Predictions of a model fitted to DFT for known or invented materials (not first-principles results):

CsLiZrF6 in P-31c was studied in ML-r²SCAN + spin-orbit coupling, where its conduction spin splitting coefficient α equals 0.0000 eV Å. Within ML-r²SCAN + spin-orbit coupling, SrGa2As2 in R-3m is found to have a conduction spin splitting coefficient α of 0.0000 eV Å. K3Y3HfS8 in R-3m was studied in ML-r²SCAN + spin-orbit coupling, where its conduction spin splitting coefficient α equals 0.0000 eV Å. Within ML-r²SCAN + spin-orbit coupling, C14H19ClCu in P21/m is found to have a conduction spin splitting coefficient α of 0.0000 eV Å. Within ML-r²SCAN + spin-orbit coupling, NaLiAl2Te4 in Pc is found to have a conduction spin splitting coefficient α of 0.1167 eV Å. AlSF in Pnnm was studied in ML-r²SCAN + spin-orbit coupling, where its conduction spin splitting coefficient α equals 0.0000 eV Å. SrZrSi2O7 in C2/m was studied in ML-r²SCAN + spin-orbit coupling, where its conduction spin splitting coefficient α equals 0.0000 eV Å. Within ML-r²SCAN + spin-orbit coupling, K2Ba6Ge4Te5 in C2 is found to have a conduction spin splitting coefficient α of 0.1068 eV Å. Rb3KTh2S6 in C2/m was studied in ML-r²SCAN + spin-orbit coupling, where its conduction spin splitting coefficient α equals 0.0000 eV Å. Cs3ZnCl5 in Cm was studied in ML-r²SCAN + spin-orbit coupling, where its conduction spin splitting coefficient α equals 0.0707 eV Å. Within ML-r²SCAN + spin-orbit coupling, Li2AgIBrCl in Ima2 is found to have a conduction spin splitting coefficient α of 0.0953 eV Å. NaCdTe3Cl5 in Pnma was studied in ML-r²SCAN + spin-orbit coupling, where its conduction spin splitting coefficient α equals 0.0000 eV Å. Na2HfSeTe2 in C2/m was studied in ML-r²SCAN + spin-orbit coupling, where its conduction spin splitting coefficient α equals 0.0000 eV Å. SrLa3VO8 in Cmcm was studied in ML-r²SCAN + spin-orbit coupling, where its conduction spin splitting coefficient α equals 0.0000 eV Å. Cs3AcLa2O6 in P-3m1 was studied in ML-r²SCAN + spin-orbit coupling, where its conduction spin splitting coefficient α equals 0.0000 eV Å. Within ML-r²SCAN + spin-orbit coupling, Ca2ZrO4 in Pbam is found to have a conduction spin splitting coefficient α of 0.0000 eV Å.